Estimates, from a fitted model

For each compound: ML-estimated a-axis lattice constant [Å]; ML-estimated thermal conductivity [W/(m K)]; ML-estimated H_V [GPa]; ML-estimated highest phonon frequency [wavenumbers]; ML-estimated bulk modulus B [GPa]
Ba6Ni16As7 (Fm-3m, no. 225), 5.128 11.1 3.79 260 79
Ge0.5Ti0.5O2 (P42/mnm, no. 136), 4.634 8.2 12.7 856 225
Cs2PdSe6 (I4/mmm, no. 139), 9.93 0.91 1.05 279 14.7